Approximate values from a learned model for known or invented materials.

Calculations on R-3m BaNiF6(11-20) on P21/c La2SiO5(100) with ML-r2SCAN+rVV10 with HSE06 band edges yield a valence band offset ΔE<sub>v</sub> (positive if lower in La<sub>2</sub>SiO<sub>5</sub>) of -2.59 eV.
With ML-r2SCAN+rVV10 with HSE06 band edges, we obtain for Cu<sub>2</sub>ZnSnS<sub>4</sub>(100) (I-4) covered by AlInN<sub>2</sub>(100) (Pmc2<sub>1</sub>) [wurtzite (11-20)] a valence band offset ΔE<sub>v</sub> (positive if lower in Cu<sub>2</sub>ZnSnS<sub>4</sub>) of -1.12 eV.
With ML-r2SCAN+rVV10 with HSE06 band edges, we obtain for HfS<sub>2</sub>(0001) (P-3m1) covered by GaSb(111)A (F-43m) a valence band offset ΔE<sub>v</sub> (positive if lower in HfS<sub>2</sub>) of 1.64 eV.
Calculations on BiOF(001) (P4/nmm) covered by V<sub>2</sub>MoO<sub>8</sub>(010) (Cmm2) with ML-r2SCAN+rVV10 with HSE06 band edges yield a valence band offset ΔE<sub>v</sub> (positive if lower in BiOF) of 0.18 eV.
Calculations on CaAl<sub>4</sub>O<sub>7</sub>(100) (C2/c) covered by Sc<sub>2</sub>O<sub>3</sub>(100) (Ia-3) with ML-r2SCAN+rVV10 with HSE06 band edges yield a valence band offset ΔE<sub>v</sub> (positive if lower in CaAl<sub>4</sub>O<sub>7</sub>) of 0.22 eV.
Calculations on BeSiN<sub>2</sub>(010) (Pna2<sub>1</sub>) covered by Cu<sub>2</sub>MgSiS<sub>4</sub>(010) (Pmn2<sub>1</sub>), coincidence cell 2 with ML-r2SCAN+rVV10 with HSE06 band edges yield a valence band offset ΔE<sub>v</sub> (positive if lower in BeSiN<sub>2</sub>) of 1.57 eV.
Calculations on C(100) (Fd-3m) covered by RbLuSe<sub>2</sub>(10-14) (R-3m) with ML-r2SCAN+rVV10 with HSE06 band edges yield a valence band offset ΔE<sub>v</sub> (positive if lower in C) of -0.09 eV.
With ML-r2SCAN+rVV10 with HSE06 band edges, we obtain for Fm-3m MgS(100) on P3121 Te(10-10), fit 2 a valence band offset ΔE<sub>v</sub> (positive if lower in Te) of -1.27 eV.
With ML-r2SCAN+rVV10 with HSE06 band edges, we obtain for P-3m1 Nd2O3(0001) on Immm Li2PdO2(011) (remark: 4f levels left out) a valence band offset ΔE<sub>v</sub> (positive if lower in Li<sub>2</sub>PdO<sub>2</sub>) of -0.72 eV.
With ML-r2SCAN+rVV10 with HSE06 band edges, we obtain for F-43m GaAs(110) on R-3m KPrO2(10-14) (remark: 4f levels left out) a valence band offset ΔE<sub>v</sub> (positive if lower in KPrO<sub>2</sub>) of 1.52 eV.
Calculations on RbLaSe<sub>2</sub>(10-14) (R-3m) covered by MgTe(11-20) (P6<sub>3</sub>mc) with ML-r2SCAN+rVV10 with HSE06 band edges yield a valence band offset ΔE<sub>v</sub> (positive if lower in RbLaSe<sub>2</sub>) of 0.21 eV.
With ML-r2SCAN+rVV10 with HSE06 band edges, we obtain for Fm-3m MgO(100) on P42/nmc ZrO2(001), fit 2 a valence band offset ΔE<sub>v</sub> (positive if lower in ZrO<sub>2</sub>) of 1.77 eV.
Calculations on AgLaOS(001) (P4/nmm) covered by LaAlO<sub>3</sub>(01-12) (R-3c) with ML-r2SCAN+rVV10 with HSE06 band edges yield a valence band offset ΔE<sub>v</sub> (positive if lower in AgLaOS) of -1.21 eV.
With ML-r2SCAN+rVV10 with HSE06 band edges, we obtain for Fm-3m Xe(100) on Fm-3m PbSe(110) a valence band offset ΔE<sub>v</sub> (positive if lower in PbSe) of -3.56 eV.
Calculations on Fm-3m Li2Te(110) on Cmce KO(010) with ML-r2SCAN+rVV10 with HSE06 band edges yield a valence band offset ΔE<sub>v</sub> (positive if lower in KO) of 0.16 eV.
With ML-r2SCAN+rVV10 with HSE06 band edges, we obtain for Sr<sub>2</sub>SnS<sub>4</sub>(010) (Ama2) covered by CuScS<sub>2</sub>(11-20) (P3m1), coincidence cell 2 a valence band offset ΔE<sub>v</sub> (positive if lower in Sr<sub>2</sub>SnS<sub>4</sub>) of 1.32 eV.
Calculations on F-43m GaP(110) on R-3c Al2O3(0001) with ML-r2SCAN+rVV10 with HSE06 band edges yield a valence band offset ΔE<sub>v</sub> (positive if lower in Al<sub>2</sub>O<sub>3</sub>) of 2.60 eV.
Calculations on NaMgF<sub>3</sub>(001) (Pnma) covered by ZnAl<sub>2</sub>O<sub>4</sub>(110) (Fd-3m) with ML-r2SCAN+rVV10 with HSE06 band edges yield a valence band offset ΔE<sub>v</sub> (positive if lower in NaMgF<sub>3</sub>) of 3.10 eV.
With ML-r2SCAN+rVV10 with HSE06 band edges, we obtain for P63mc ZnO(0001)B on R-3m HgSbS2(10-14) a valence band offset ΔE<sub>v</sub> (positive if lower in HgSbS<sub>2</sub>) of -1.65 eV.
Calculations on LiNbO<sub>2</sub>(0001) (P6<sub>3</sub>/mmc) covered by TlAlF<sub>4</sub>(001) (P4/mmm) with ML-r2SCAN+rVV10 with HSE06 band edges yield a valence band offset ΔE<sub>v</sub> (positive if lower in LiNbO<sub>2</sub>) of -4.22 eV.
Calculations on Sr<sub>2</sub>TiO<sub>4</sub>(001) (I4/mmm) covered by NdScO<sub>3</sub>(101) (Pnma), coincidence cell 2 with ML-r2SCAN+rVV10 with HSE06 band edges (remark: 4f levels left out) yield a valence band offset ΔE<sub>v</sub> (positive if lower in Sr<sub>2</sub>TiO<sub>4</sub>) of -0.20 eV.
Calculations on P42/mnm MgTa2O6(100) on Pnma MoO3(100) with ML-r2SCAN+rVV10 with HSE06 band edges yield a valence band offset ΔE<sub>v</sub> (positive if lower in MoO<sub>3</sub>) of 1.40 eV.
Calculations on Si<sub>3</sub>Ge(112) (P-4m2) [diamond structure (110)] covered by BeS(110) (F-43m) with ML-r2SCAN+rVV10 with HSE06 band edges yield a valence band offset ΔE<sub>v</sub> (positive if lower in Si<sub>3</sub>Ge) of -2.34 eV.
With ML-r2SCAN+rVV10 with HSE06 band edges, we obtain for RbYS<sub>2</sub>(11-20) (R-3m) covered by MgRh<sub>2</sub>O<sub>4</sub>(110) (Fd-3m), coincidence cell 2 a valence band offset ΔE<sub>v</sub> (positive if lower in RbYS<sub>2</sub>) of -0.02 eV.